- orthorhombic Na3As (trisodium arsenide) (No. 63), (011) surface plane, from the bulk band edges: ML-HSE06 ionization energy 2.88 eV
- hexagonal Cs3Al2Br9(10-11) slab (No. 194), from the bulk band edges: ML-r²SCAN+rVV10 ionization energy 6.56 eV
- monoclinic PtSe2 (platinum(IV) selenide) (No. 15), (100) surface plane, from the bulk band edges: ML-r²SCAN ionization energy 5.57 eV
- tetragonal CaAgTeF(101) slab (No. 129), from the bulk band edges: ML-r²SCAN ionization energy 4.35 eV